ML-r²SCAN predicts that monoclinic Ca$_{3}$O$_{10}$SrZr$_{2}$ (space group P2$_{1}$/c) has a total magnetic moment per atom of 0.000 μB per atom. ML-r²SCAN+rVV10 gives monoclinic BCoZn (space group Pc) a total magnetic moment per atom of 0.000 μB per atom. ML-r²SCAN+rVV10 gives cubic Cs$_{2}$LaS$_{6}$U (space group Fm-3m) a total magnetic moment per atom of 0.000 μB per atom. ML-r²SCAN predicts that tetragonal Co$_{10}$RuTi$_{8}$V (space group I4mm) has a total magnetic moment per atom of 0.519 μB per atom. ML-r²SCAN predicts that hexagonal LaN$_{2}$V (space group P6$_{3}$/mmc) has a total magnetic moment per atom of 0.000 μB per atom. ML-r²SCAN predicts that tetragonal GeRh$_{31}$ (space group P4/nmm) has a total magnetic moment per atom of 0.001 μB per atom. ML-r²SCAN predicts that rhombohedral InY$_{3}$Zn$_{8}$ (space group R3m) has a total magnetic moment per atom of 0.001 μB per atom. ML-r²SCAN gives Nb5V4Ni (space group P4/mmm) a total magnetic moment per atom of 0.001 μB per atom.